{"formula": "PtRuO₄", "sg": "P2₁/c", "case": "(100) facet, from the bulk band edges", "xc": "ML-HSE06", "VBM depth below vacuum [eV]": 7.2}
{"formula": "Bi on a GaN(101̄0) substrate", "xc": "ML-r2SCAN", "specific interface energy γi [J m-2]": 1.5}
{"formula": "lithium vanadium disulfide", "sg": "P31m", "case": "vanadium-on-S antisite", "xc": "ML-r2SCAN+rVV10 with HSE06 band edges", "remark": "further charges may be stable", "acceptor level (0/−) above Ev [eV]": 1.2}
{"formula": "La0.5Bi0.5Al0.5Lu0.5O3/Sr0.5Pb0.5Sn0.75Ge0.25O3 on SrHf0.25Ti0.75O3(001)", "xc": "an ML model of a dielectric-dependent hybrid + SOC", "remark": "this method failed a lab check", "conduction band step from La₀.₅Bi₀.₅Al₀.₅Lu₀.₅O₃ to Sr₀.₅Pb₀.₅Sn₀.₇₅Ge₀.₂₅O₃ [eV]": -1.2}
{"formula": "RbPr₃Mg₃Zr₅N₁₂", "sg": "I4₁md", "xc": "ML-r2SCAN", "G [GPa]": 91}
{"formula": "TaIr on a 3C-SiC(001) substrate", "xc": "ML-r2SCAN with HSE06 band edges", "remark": "this method failed a lab check", "φBn [eV]": 0.7}
{"formula": "amorphous Hf₀.₉₄B₀.₀₆O₁.₉₇", "xc": "ML-r2SCAN+rVV10", "remark": "a learned potential made the glass", "formation energy per atom [eV/atom]": -3.7}
{"formula": "ZnCdSe₂", "sg": "Pmn2₁", "case": "neutral vacant Zn site, μ_Zn at the Zn-rich limit", "xc": "ML-r2SCAN+rVV10", "E_form [eV]": 3.6}